Output of a DFT surrogate for materials that may not exist (not calculations):

[ML-HSE06+D3] In₄Bi₂F₉ (space group No. 11): enthalpy of formation = -2.07 eV/atom
[ML-r2SCAN+rVV10] PaTl₂NaSe₄ (space group No. 10): enthalpy of formation = -1.14 eV/atom
[ML-r2SCAN+rVV10] GdNa₃I₃Cl₃ (space group No. 8): enthalpy of formation = -1.92 eV/atom
[ML-PBEsol] Cu36IrSn23 (space group R3): enthalpy of formation = -0.02 eV/atom